Estimates for ideal, clean interfaces

Crystal, Functional, Remark, Work of separation [J/m²]
cubic Mo3Ge(111)/ε-Ni3N(0001) interface, surrogate r2SCAN+rVV10, -, 4.4
hexagonal SrPd5(0001)/cubic HfW2(111) interface, surrogate r2SCAN+rVV10, -, 5.8
orthorhombic VB(010)/orthorhombic TiGe2(001) interface, surrogate r2SCAN+rVV10, -, 4.2
t-ZrO2(100)/orthorhombic Si2N2O(110) interface, surrogate r2SCAN+rVV10, -, 2.5
B1 NdTe(100)/cubic YP(100) interface, surrogate r2SCAN+rVV10, -, 0.8
orthorhombic FeP2(010)/orthorhombic Si2N2O(100) interface, surrogate r2SCAN+rVV10, -, 2.4
Al(001) coating on Ga-terminated 211 MAX-type Ti2GaC(0001), surrogate r2SCAN+rVV10, "this method has passed no lab check, and failed one on pairs that react", 2.2
Fm-3m Au(110) on Pm-3m KMgF3(110), surrogate r2SCAN+rVV10, this method failed a lab check: work of separation, 0.5